Rough figures, taken from calculations and perturbed at random

According to approximate HSE06, N on C's site next to interstitial F in 4H-SiC (P63mc) has a transition level above valence band (+2/0) of 0.39 eV.
According to approximate HSE06, Al on Ga's site next to Ca on Ga's site in wurtzite GaN (P63mc) has a transition level above valence band (+1/0) of 0.44 eV.
According to approximate HSE06, As migration by the interstitial mechanism in GeO2 (P3121) (α-quartz, charge -1) has a migration barrier (at least along [0 0 1]) of 1.43 eV.
According to approximate HSE06, N migration by the vacancy mechanism in Y2O3 (Ia-3) (bixbyite, on O's site, paired with a vacancy of O, charge -1) (remark: At the highest saddle the closed shell isn't the lowest electronic state) has a migration barrier (in all three dimensions) of 2.81 eV.